ML estimates for possibly hypothetical materials (not first-principles results).

P4/mmm NbRu(111) on F-43m CdSe(110), fit 2
functional: ML-r2SCAN+rVV10 with HSE06 band edges
remark: this method failed a lab check
electron barrier: -0.3 eV